A machine-learned model estimated all of the following values to approximate the stated functional; they are not calculations or measurements. Some random noise has been added.

Entry for the Cu_i defect at the Mo3Si (A15)/Si(110) interface (remark: an idealized interface): estimated r2SCAN dopant segregation energy (positive if the dopant prefers the semiconductor interior to every interface site) = -1.6 eV.
Based on estimated r2SCAN, the segregation energy per atom (most stable interface position minus a position inside the semiconductor) for Zn at a site normally held by Ge at the Ge(111) face beneath a layer of ZrRu (relaxed from COD 1539013) (remark: an idealized interface) is estimated at about -1.03 eV.
With the estimated HSE06 functional, the stepwise interstitial binding energy for the defect in silicon made by adding the Zr interstitial to a vacancy with one Al on neighbouring lattice sites (remark: all defects neutral) works out to about 2.5 eV.
The binding energy (separated minus paired, all defects neutral) for the first-neighbour pair formed by the Se_Mo substitutional defect and C substituting for Mo in monolayer MoTe2, according to estimated HSE06, is about 0.4 eV.
Evaluating the neutral complex binding energy for the first-neighbour pair formed by the Cu adatom and P at a site normally held by Mo in monolayer MoTe2 with estimated HSE06 gives about 2.7 eV.
For reference, the estimated HSE06 interstitial-to-cluster binding energy for interstitial vanadium attached to a vacant site bordered by one In in substitutional positions in Ge (remark: all defects neutral) is 2.16 eV.
For the W(110)-on-SiO2(0001) (quartz structure) interface carrying 2.4 atoms of Cr per square nanometre (remark: not checked against measurements), the relaxed work of separation (cost per unit area of detaching the film, with the impurity on the more favourable face) expected from estimated r2SCAN is about 0.2 J/m².
We report the estimated r2SCAN segregation energy (energy change on moving the dopant from inside the semiconductor to its most stable interface site) for the F interstitial at the buried interface of EuSi2-covered SiGe(001) (remark: an idealized interface) as -2.99 eV.
Result for the interface between Sn(100) and W-ended W2B(001) (CuAl2 structure) containing an amount of S equivalent to 1.25 ML (remark: not checked against measurements), estimated r2SCAN level, relaxed work of separation (cost per unit area of detaching the film, with the impurity on the more favourable face): 0.5 J/m2.
Based on estimated HSE06, the defect binding energy (pair and separate parts all uncharged, positive means bound) for an interstitial Zr atom with a single W interstitial as its nearest neighbour in tetragonal SrTiO3 is estimated at 0.85 eV.
Question: For Mg at a site normally held by Zn and the Zr_i defect on neighbouring sites in ZnSe (F-43m), what is the neutral-pair binding energy in estimated HSE06? Answer: 0.8 eV.
Estimated relaxed interfacial work of separation for the CoAl(110)/Ta-ended tungsten carbide-type TaN(10-11) stack with Mg impurities at 6.7e14 cm⁻² between the layers (remark: not checked against measurements) (estimated r2SCAN): 1.50 J/m².
In the case of Sb(0001) in contact with C54-type TiSi2(001) across an interface containing O at a dose of 5.1e14 cm^-2 (remark: not checked against measurements), the relaxed work of separation (impurity left on the energetically preferred surface) from estimated r2SCAN is about 0.2 J/m².
The value we adopt for the estimated HSE06 binding energy (cost of moving the two defects far apart, all species neutral) of the nearest-neighbour pair of the vanadium interstitial and a single Zr interstitial in monoclinic HfO2 is about -0.2 eV.
When the Al (fcc)/Ge(001) interface with O at an interstitial site (remark: an idealized interface) is treated with estimated r2SCAN, the segregation energy per dopant atom is -2.4 eV.
For Pd(111) in contact with OsO2(110) (rutile structure) across an interface containing Cl at a coverage of 0.40 ML (remark: not checked against measurements), the relaxed film-substrate work of separation expected from estimated r2SCAN is about 0.7 J/m².
The value we adopt for the estimated r2SCAN relaxed interfacial work of separation of the Bi(0001)/monoclinic tungsten trioxide-type WO3(-101) stack with 9.7 atoms of S per square nanometre between the layers (remark: not checked against measurements) is 0.12 J/m².
